Predictions of a model fitted to DFT:

Compound  Symmetry  System  Method  Remark  Result
CuAu(101)–MgGa2O4(001) (spinel type) interface  -  -  ML-r2SCAN+rVV10 with HSE06 band edges  -  Schottky barrier to the conduction band 1.9 eV
C12H8Cl2O4Sn  Fdd2  -  ML-r2SCAN+rVV10  -  shear modulus μ 6 GPa
amorphous Ge62Zr38 oxide  -  -  ML-r2SCAN+rVV10  a learned potential made the glass  formation energy per atom (E_form) -2.4 eV per atom
F-43m ZnSe(110) grown on P63/m Nb3S4(10-10)  -  -  ML-r2SCAN+rVV10  this method failed a lab check  work of separation per unit area 0.9 J/m2
Sc6GeC2Se3  C2/m  Va_Ge⁰ center, Ge-rich chemical potentials  ML-r2SCAN meta-GGA  -  defect formation energy 1.8 eV
calcium magnesium rhodium oxide Ca2MgRh6O12  P31  -  ML-r2SCAN meta-GGA  -  shear modulus μ 65 GPa
ordered CdSe0.2S0.8  I-4  -  ML-r2SCAN meta-GGA  -  high-frequency dielectric constant ε∞ (r2SCAN) 5.7
Cu(001)–MgO(001) (rock salt type) interface  -  -  ML-r2SCAN+rVV10  this method failed a lab check  interface separation energy 0.8 J/m2
CaScO(AsO4)  C2/c  (010) surface, from the bulk band edges  ML-r2SCAN meta-GGA  -  E_vac − E_VBM 7.5 eV
strontium zirconium tin oxide SrZrSnO5  Cmcm  -  ML-r2SCAN, quasi-harmonic to first order  -  αV/3 at 300 K (r2SCAN) 5 10⁻⁶/K
Zn2N  R-3m  -  ML-r2SCAN+D3  -  predicted band gap 0.0 eV
P63/mmc Ta4AlC3(0001)/Fm-3m MgO(100) interface  -  -  ML-r2SCAN+rVV10 with HSE06 band edges  this method failed a lab check  Schottky barrier to the conduction band 2.8 eV